Output of a DFT surrogate for possibly hypothetical materials (not first-principles results):

amorphous Si13B52P19N16 (at.%, mass density 2.586 g cm⁻³)
functional: ML-r2SCAN
remark: a learned potential made the glass
static dielectric constant: 16.5

VSe2/single-layer MoS2 junction
functional: ML-r2SCAN+rVV10
unrelaxed work of separation: 0.31 J/m²

nickel containing dissolved ruthenium at 400 kelvin
functional: ML-r2SCAN
free energy of segregation to grain boundaries: -0.23 eV

Pd2Cu2Ba (I4/mmm, tetragonal), neutral copper vacancy (V_Cu), Cu-rich
functional: ML-r2SCAN
formation energy: 0.40 eV

Cd(0001)–orthorhombic perovskite-structured SrHfO3(001) interface
functional: ML-r2SCAN+rVV10 with HSE06 band edges
electron barrier: 2.02 eV

SiSO4 (P1, triclinic), (112) surface plane
functional: ML-r2SCAN+rVV10
ionization potential: 7.30 eV

HfOTe (P213)
functional: ML-r2SCAN
hole mass: 0.61 m_e

MoZnMgO4 (Imma, orthorhombic)
functional: ML-r2SCAN+U
mean electron effective mass: 3.2 electron masses

bilayer MgGeTe3
functional: ML-r2SCAN+rVV10
remark: this method failed a lab check
work of separation: 0.268 J/m²

amorphous Co64W36
functional: ML-r2SCAN
remark: a learned potential made the glass
density: 13.71 g/cm³

BaBi2O4 (Cmcm)
functional: ML-r2SCAN
hole mass: 1.08 m_e

amorphous Al0.75Ga0.25O0.766N0.49
functional: ML-r2SCAN with HSE06's shift
remark: a learned potential made the glass; this method failed a lab check
estimated Tauc gap: 3.82 eV

Ga14Cd12O33 (P1, triclinic)
functional: ML-PBE0
static dielectric constant: 9.1

Zn3AuAg3 (Pm, monoclinic), pair of Au_Zn and Zn_Au antisite defects, charge: 0
functional: ML-r2SCAN+rVV10
energy to exchange two nearby atoms: -0.09 eV

K2SnCl6(100) (Fm-3m) on top of Si2N2O(110) (Cmc21)
functional: ML-r2SCAN+rVV10
remark: this method failed a lab check
work of separation: 0.53 J/m²

AlBa2LiS4 (P21/m, monoclinic), temp. 300 K
functional: ML-r2SCAN
isotopically pure lattice thermal conductivity: 1.26 W/(m K)

V3B2 (P4/mbm, tetragonal), (201) surface plane
functional: an ML model of the study of adsorption in HSE06 (starting from r2SCAN's structures)
adsorption energy of H by HSE06: -1.21 eV

NaBr(100) (Fm-3m) on top of Co2MnGa(111) (Fm-3m)
functional: ML-r2SCAN+rVV10
remark: this method failed a lab check
work of separation: 0.79 J/m²

SnCr2Zr3LaSrS (P4/nmm, tetragonal), (001) surface plane
functional: ML-r2SCAN
work function: 1.97 eV

ZrO2–largely disordered BaMo interface
functional: ML-r2SCAN
remark: a learned potential made the glass
unrelaxed work of separation: 3.13 J/m²

CuNd6S12 (C2/m)
functional: ML-r2SCAN
plasma frequency: 1.52 eV

Be2SnSiAs4 (I-4), Nb on Sn's site, in the growth that favours it most
functional: ML-r2SCAN with HSE06 band edges
remark: further charges may be stable
formation energy with Fermi level in mid gap: 2.10 eV

Ga3Pd2Ce (P6/mmm, hexagonal)
functional: ML-r2SCAN, from the Fermi surface
mean plasma frequency: 4.44 eV

MnRu3 (Pmmn), (010) surface
functional: ML-r2SCAN
work function: 4.52 eV